Output of a DFT surrogate for possibly hypothetical materials:

We ran ML-DFT-r2SCAN on LaNiRhSbAu (P4/nmm, no. 129) and found that its Young's modulus is 102 GPa.
When OsRu (P4/mmm, no. 123) is calculated with ML-DFT-r2SCAN, the Young's modulus is 593 GPa.
When Hf8MnPd3 (P4/mmm, no. 123) is calculated with ML-DFT-r2SCAN, the Young's modulus is 147 GPa.
We ran ML-DFT-r2SCAN on Y3MnB7 (Cmcm, no. 63) and found that its Young's modulus is 344 GPa.
We ran ML-r2SCAN+rVV10 on LaLiSe2 (P4/nmm, no. 129) and found that its Young's modulus is 65 GPa.
When La4S3 (R-3m) is calculated with ML-DFT-PBEsol, the Young's modulus is 70 GPa.
When Ca4BiP3Pt20 (C2, no. 5) is calculated with ML-DFT-PBEsol, the Young's modulus is 146 GPa.
When Mn5Ga4 (C2221, no. 20) is calculated with ML-DFT-r2SCAN, the Young's modulus is 124 GPa.